| compound | space group | functional | energy separation to the next conduction band of the same spin [eV] |
|---|---|---|---|
| UPu4O10 | I4/m | ML-DFT-r2SCAN | 0.03 |
| CrZrCaO₆ | No. 102 | ML-r²SCAN+U | 0.01 |
| Be3Cr4CoSe9S | P1 | ML-DFT-r2SCAN | 0.07 |
| BaMgFe6S11 | R-3m | ML-r²SCAN+U | 0.02 |